Surrogate-model predictions

Compound	Space group	System	Theory	Remark	Result
wurtzite GaN	P63mc	F_N substitution next to a V_N vacancy	ML-HSE06	shallow levels aren't counted	transition level above valence band (0/-1) 3.15 eV
2H-AlN	-	nearest-neighbour pair of the Fe_i defect and a single Cl interstitial	surrogate HSE06	-	binding energy with pair and constituents neutral 1.38 eV